crystal  symmetry  theory  formation energy per atom [eV per atom]
MoCrCo2  P4/mmm  ML-DFT-r2SCAN  0.17
LaPd2  Cmcm  ML-DFT-r2SCAN  -0.81
ordered TiAl0.5Ga0.5Fe4IrAu  Pmm2  ML-DFT-r2SCAN  -0.26
AuNiRu  P4mm  ML-DFT-r2SCAN  0.13